These calculated values have been blurred a little, so none is exact.

The value we adopt for the approximate DFT-r2SCAN E(solute at interface) − E(solute in bulk GaN) of F_i at the AlN/GaN(0001) heterointerface (2.85×10¹⁴ cm⁻²) is about -0.50 eV.
Note that the approximate DFT-r2SCAN unrelaxed W_sep for Ga3Si on amorphous HfO2 (remark: a learned potential made the glass) is 1.11 J/m².
The complex binding energy (neutral defects, energy cost of separating the pair) obtained with approximate DFT-HSE06 for Ge_In-Zr_In in c-In2O3 is about -0.55 eV.
Within approximate DFT-r2SCAN, the energy on the substitutional site in the first atomic layer of Si relative to the main interface site for antimony occupying Ge or Si lattice sites at the interface of Si0.75Ge0.25 on (110)-oriented silicon (1.19×10¹⁴ cm⁻²) (remark: the alloy is an ordered stand-in) comes to about 0.03 eV.
The approximate DFT-r2SCAN functional places the lowest calculated energy vs. the NN pair (charge 0, separation 4.76 Å) for In on Sn's site next to Nb on Sn's site in rutile SnO2 (P42/mnm) at about 0.29 eV.
Note that the approximate r2SCAN (VASP, unrelaxed, k points: 4) impurity segregation energy from the bulk for B for Si in plane 5 (site 2, with 4 Si as neighbours) at a contact of amorphous Ti0.50Si0.50 on Si, sample 10 is -0.40 eV.
For V_Co-mediated Sn_Co diffusion in hcp Co, approximate DFT-r2SCAN gives the diffusion activation energy Q as about 2.27 eV.
Using approximate DFT-r2SCAN, we find that the E(solute at interface) − E(solute in bulk Si0.5Ge0.5) for Ga in place of Ge or Si at the interface of Si0.5Ge0.5 on Si(110) (1.19×10¹⁴ per cm²) (remark: the alloy is an ordered stand-in) is 0.04 eV.
Using approximate DFT-r2SCAN, we find that the E(solute at interface) − E(solute in bulk In0.5Al0.5As) for an interfacial Sc impurity occupying the Al, Ga or In site in the In0.5Al0.5As-on-In0.5Ga0.5As(001) heterostructure (1.44×10¹⁴ cm⁻²) is about -0.06 eV.
Method: approximate DFT-r2SCAN; property: change in the band offsets of Si0.75Ge0.25 relative to Si; structure: nitrogen occupying Ge or Si lattice sites at the interface of Si0.75Ge0.25 on (001)-oriented silicon (0.84×10¹⁴ cm⁻²) (remark: another sort of site lies lower; the alloy is an ordered stand-in; a nearly equal site gives another shift); value: 0.03 eV.
